Learned estimates of DFT results for possibly hypothetical materials (not first-principles results):

Within ML-HSE06 + SOC, the AlAsSb (Sb content 81.25%)/InAlP (In content 81.25%) heterojunction, coherently strained to (001)-oriented Al<sub>0.0625</sub>Ga<sub>0.9375</sub>As (remark: this method failed a lab check) is found to have a VBM of AlAs<sub>0.1875</sub>Sb<sub>0.8125</sub> relative to In<sub>0.8125</sub>Al<sub>0.1875</sub>P of 1.04 eV.
triclinic Rb<sub>11</sub>SrCeZr<sub>5</sub>As<sub>12</sub> in P1, No. 1 was studied in ML-r2SCAN, where its optical dielectric constant equals 6.11.